Estimates for ideal, clean interfaces

I4/mmm TaNi2(001) on F-43m AlAs(110) by ML-predicted r²SCAN+rVV10 (remark: this method failed a lab check: work of separation) -> work of interfacial separation 2.84 J/m²
cubic SnF3(100)/cubic CdS(100) interface by ML-predicted r²SCAN+rVV10 -> work of interfacial separation 0.48 J/m²
tetragonal CoPt(100)/trigonal SiO2(10-10) interface by ML-predicted r²SCAN+rVV10 (remark: this method failed a lab check: work of separation) -> work of interfacial separation 2.25 J/m²
cubic ZrRu(100)/cubic ZrC(100) interface by ML-predicted r²SCAN+rVV10 -> work of interfacial separation 4.66 J/m²
P-62m SrP(10-10) on P63/mmc InGaO3(0001) by ML-predicted r²SCAN+rVV10 -> work of interfacial separation 1.78 J/m²
Sr(001)/Sc-ended aluminium diboride-type ScB2(11−21) stack by ML-predicted r²SCAN+rVV10 (remark: this method has passed no lab check, and failed one on pairs that react) -> work of separation (WoS) 1.22 J/m²
P63/mmc AuSn(10-11) on Pm-3m KHgF3(100) by ML-predicted r²SCAN+rVV10 (remark: this method failed a lab check: work of separation) -> work of interfacial separation 1.9 J/m²
hexagonal VB2(10-11)/cubic LaCd(100) interface by ML-predicted r²SCAN+rVV10 -> work of interfacial separation 2.87 J/m²
cubic Pd(100)/hexagonal WN(0001) interface by ML-predicted r²SCAN+rVV10 -> work of interfacial separation 5.3 J/m²
cubic BN(110)/tetragonal PtS(101) interface by ML-predicted r²SCAN+rVV10 -> work of interfacial separation 0.7 J/m²
cubic TiN(100)/tetragonal Mo2B(211) interface by ML-predicted r²SCAN+rVV10 -> work of interfacial separation 2.46 J/m²
rhombohedral PtCoO2(0001)/tetragonal LaOBr(001) interface by ML-predicted r²SCAN+rVV10 (remark: this method failed a lab check: work of separation) -> work of interfacial separation 1.15 J/m²